Estimated by a model fitted to DFT

A complex of an interstitial N atom and an interstitial Li atom in alpha-quartz GeO2 was studied in estimated DFT-HSE06, where its binding energy (positive if they attract) (between neutral defects) equals 3.7 eV.
A complex of a Ti dopant on an In site and a Te dopant on an O site in bixbyite In2O3 in Ia-3 was studied in estimated DFT-HSE06, where its binding energy (positive if they attract) (Te_O(+4) + Ti_In(+1) → Te_O–Ti_In(+5)) equals -0.46 eV.
Sc on Al's site next to interstitial F in zinc-blende AlAs in F-43m was studied in ML-predicted DFT-HSE06, where its binding energy (positive if they attract) (between neutral defects) equals 0.4 eV.
Within ML-DFT-HSE06, Be on Si's site next to C on Si's site in alpha-quartz SiO2 in P3221 is found to have a binding energy (positive if they attract) (Be_Si(-2) + C_Si(0) → Be_Si–C_Si(-2)) of 0.34 eV.
A complex of antisite Si on the C sublattice and an As dopant on a C site in 4H-SiC was studied in ML-estimated DFT-HSE06, where its binding energy (positive if they attract) (As_C(+1) + Si_C(0) → As_C–Si_C(+1)) equals -0.07 eV.
A complex of a Nb dopant on a Ga site and a Mo dopant on a Ga site in hexagonal GaN was studied in ML-DFT-HSE06, where its binding energy (positive if they attract) (Mo_Ga(+1) + Nb_Ga(+1) → Mo_Ga–Nb_Ga(+2)) equals 0.06 eV.
Within ML-predicted DFT-HSE06, a complex of a B dopant on an Al site and an As dopant on a N site in wurtzite AlN is found to have a binding energy (positive if they attract) (Fermi level at the conduction band's bottom) of 1.19 eV.
Within ML-estimated DFT-HSE06, a complex of a vacancy on the Al sublattice and a Na dopant on an Al site in alpha-Al2O3 in R-3c is found to have a binding energy (positive if they attract) (Na_Al(-1) + v_Al(0) → Na_Al–v_Al(-1)) of 1.62 eV.
A complex of a Mo dopant on a Si site and a Fe dopant on a Si site in hafnon (HfSiO4) was studied in ML-DFT-HSE06, where its binding energy (positive if they attract) (Fermi level at mid-gap) equals 0.58 eV.
A complex of an interstitial vanadium atom and an interstitial vanadium atom in diamond cubic Si was studied in ML-predicted DFT-HSE06, where its binding energy (positive if they attract) (vanadium_i(0) + vanadium_i(+1) → vanadium_i–vanadium_i(+1)) equals 1.26 eV.
Within surrogate DFT-HSE06, a complex of an O interstitial and a Si dopant on a Ga site in InGaZnO4 in P2/m (ordered arrangement of the alloy atoms) is found to have a binding energy (positive if they attract) (Si_Ga(+1) + O_i(0) → Si_Ga–O_i(+1)) of 0.21 eV.
A complex of an interstitial N atom and an interstitial F atom in monoclinic HfO2 in P21/c was studied in surrogate DFT-HSE06, where its binding energy (positive if they attract) (F_i(0) + N_i(+3) → F_i–N_i(+3)) equals 0.87 eV.
Within ML-DFT-HSE06, a complex of an interstitial Cr atom and a Cl dopant on an As site in zinc-blende GaAs is found to have a binding energy (positive if they attract) (Cl_As(0) + Cr_i(0) → Cl_As–Cr_i(0)) of 0.83 eV.
A complex of an interstitial Cu atom and a W dopant on a Ti site in anatase TiO2 in I41/amd was studied in ML-predicted DFT-HSE06, where its binding energy (positive if they attract) (W_Ti(+2) + Cu_i(+2) → W_Ti–Cu_i(+4)) equals -0.33 eV.
Ti on W's site next to Zn on W's site in 2H-WSe2 in P63/mmc was studied in ML-DFT-HSE06, where its binding energy (positive if they attract) (Ti_W(0) + Zn_W(0) → Ti_W–Zn_W(0)) equals 0.49 eV.
Within ML-estimated DFT-HSE06, a complex of a Ti dopant on a Hf site and a Ta dopant on a Hf site in HfZrO4 in Pc (ordered arrangement of the alloy atoms) is found to have a binding energy (positive if they attract) (Ta_Hf(+1) + Ti_Hf(0) → Ta_Hf–Ti_Hf(+1)) of 0.14 eV.
Within surrogate DFT-HSE06, O on C's site next to interstitial Li in C in Fd-3m is found to have a binding energy (positive if they attract) (Fermi level at the valence band's top) of -0.1 eV.
B on Si's site next to interstitial K in Si2N2O in Cmc21 was studied in ML-estimated DFT-HSE06, where its binding energy (positive if they attract) (B_Si(-1) + K_i(+1) → B_Si–K_i(0)) equals 1.14 eV.
Within estimated DFT-HSE06, a complex of an interstitial Na atom and a Re dopant on a W site in 2H-WS2 in P63/mmc is found to have a binding energy (positive if they attract) (Re_W(0) + Na_i(+1) → Re_W–Na_i(+1)) of -0.08 eV.
Within ML-estimated DFT-HSE06, Mo on In's site next to Si on In's site in zinc-blende InP in F-43m is found to have a binding energy (positive if they attract) (between neutral defects) of 0.32 eV.
A complex of an interstitial Cr atom and a F dopant on a S site in 2H-MoS2 was studied in estimated DFT-HSE06, where its binding energy (positive if they attract) (F_S(-1) + Cr_i(0) → F_S–Cr_i(-1)) equals 1.07 eV.
A complex of an interstitial Li atom and a vacancy on the N sublattice in β-Si3N4 was studied in surrogate DFT-HSE06, where its binding energy (positive if they attract) (between neutral defects) equals 4.19 eV.
Within ML-predicted DFT-HSE06, a complex of a Si dopant on a La site and a N dopant on an O site in rhombohedral perovskite LaAlO3 is found to have a binding energy (positive if they attract) (N_O(+4) + Si_La(+1) → N_O–Si_La(+5)) of 1.35 eV.
Within ML-DFT-HSE06, a complex of a W dopant on a Zr site and an As dopant on a Si site in zircon-type ZrSiO4 is found to have a binding energy (positive if they attract) (between neutral defects) of 0.86 eV.
A complex of a Si dopant on a B site and a Nb dopant on a B site in c-BN was studied in estimated DFT-HSE06, where its binding energy (positive if they attract) (between neutral defects) equals 1.65 eV.
A complex of an interstitial C atom and a Mg dopant on a Be site in wurtzite BeO in P63mc was studied in surrogate DFT-HSE06, where its binding energy (positive if they attract) (Mg_Be(0) + C_i(+4) → Mg_Be–C_i(+4)) equals 0.05 eV.
A complex of an As dopant on an O site and an Al dopant on a Mg site in MgO in Fm-3m was studied in ML-estimated DFT-HSE06, where its binding energy (positive if they attract) (Al_Mg(+1) + As_O(+2) → Al_Mg–As_O(+3)) equals -0.39 eV.
Within ML-DFT-HSE06, a complex of a F dopant on a S site and a F dopant on a S site in zinc-blende ZnS is found to have a binding energy (positive if they attract) (F_S(+1) + F_S(+1) → F_S–F_S(+2)) of -0.03 eV.
Within ML-predicted DFT-HSE06, a complex of an interstitial Cl atom and a Zn dopant on an Y site in cubic Y2O3 in Ia-3 is found to have a binding energy (positive if they attract) (Fermi level at mid-gap) of 0.63 eV.
Within ML-predicted DFT-HSE06, a complex of a Lu dopant on a Ca site and a La dopant on a Ca site in fluorite CaF2 is found to have a binding energy (positive if they attract) (Fermi level at mid-gap) of -0.3 eV.
Within ML-predicted DFT-HSE06, a complex of a W dopant on a Zn site and an Al dopant on a Zn site in sphalerite ZnSe is found to have a binding energy (positive if they attract) (Al_Zn(+1) + W_Zn(+1) → Al_Zn–W_Zn(+2)) of -0.21 eV.
Within ML-DFT-HSE06, a complex of an interstitial Ni atom and an interstitial H atom in C-type Sc2O3 is found to have a binding energy (positive if they attract) (H_i(+1) + Ni_i(+2) → H_i–Ni_i(+3)) of -0.36 eV.